Estimates from a network trained on simulations for possibly hypothetical materials (not simulated directly):

| crystal | symmetry | case | method | result |
|---|---|---|---|---|
| ZnVP2O7 | P21/c, no. 14 | temp. 300 K | ML-r2SCAN+U | κL (isotopically pure) 3.7 W m⁻¹ K⁻¹ |
| Mg2BeTe3 | Imm2 | temperature: 300 | ML-r2SCAN+rVV10 | isotopically pure average lattice thermal conductivity at room temperature (r2SCAN, BTE) 14.6 W m⁻¹ K⁻¹ |
| VSi2RuO12 | P-3, no. 147 | temp. 300 K | ML-r²SCAN | κL (isotopically pure) 3.7 W m⁻¹ K⁻¹ |
| MgThNbO6 | P-31c, no. 163 | temp. 300 K | ML-r2SCAN+U | κL (isotopically pure) 3.00 W m⁻¹ K⁻¹ |
| Rb3YU2Pd6S12 | Fmmm, no. 69 | - | ML-r2SCAN+rVV10 | isotopically pure average lattice thermal conductivity at room temperature (r2SCAN, BTE) 1.04 W m⁻¹ K⁻¹ |
| Ba2Zr4SnPbO12 | P-1, no. 2 | - | ML-r²SCAN | isotopically pure average lattice thermal conductivity at room temperature (r2SCAN, BTE) 1.87 W m⁻¹ K⁻¹ |
| ordered Mg0.125Cd0.25Hg0.625Se0.875S0.125 | Imm2, no. 44 | temp. 300 K | ML-r2SCAN+rVV10 | κL (isotopically pure) 0.43 W m⁻¹ K⁻¹ |
| ZnNi2Cl6 | Fdd2, no. 43 | temp. 300 K | ML-r2SCAN+U | κL (isotopically pure) 2.11 W m⁻¹ K⁻¹ |
| Cd7SnP16 | P1, no. 1 | temp. 300 K | ML-r²SCAN | κL (isotopically pure) 4.2 W m⁻¹ K⁻¹ |
| Al7Te10 | R32, no. 155 | temp. 300 K | ML-r2SCAN+rVV10 | κL (isotopically pure) 1.62 W m⁻¹ K⁻¹ |
| C9H4N3OSTl | P21/c | at 300 K | ML-r2SCAN+U | κL (isotopically pure) 0.78 W m⁻¹ K⁻¹ |
| Mg3SiSb2Te2 | P-4m2 | temperature: 300 | ML-r2SCAN+rVV10 | isotopically pure average lattice thermal conductivity at room temperature (r2SCAN, BTE) 10.5 W m⁻¹ K⁻¹ |